{"formula": "non-crystalline Si0.51B0.3Zr0.11Al0.08O0.64N0.78", "xc": "ML-r2SCAN+rVV10", "remark": "a learned potential made the glass", "average number of nearest neighbors per cation": 3.9}
{"formula": "non-crystalline ZnO-SnO2-SiO2 (molar ratio 55:40:5)", "xc": "ML-r2SCAN+rVV10", "remark": "a learned potential made the glass", "average number of nearest neighbors per cation": 5.0}
{"formula": "non-crystalline Al2O3-B2O3-HfO2 (molar ratio 49.6:27.4:23)", "xc": "ML-r2SCAN+rVV10", "remark": "a learned potential made the glass", "average number of nearest neighbors per cation": 4.4}
{"formula": "amorphous Mo55Al23Si22 oxide", "xc": "ML-r2SCAN+rVV10", "remark": "a learned potential made the glass", "average number of nearest neighbors per cation": 4.7}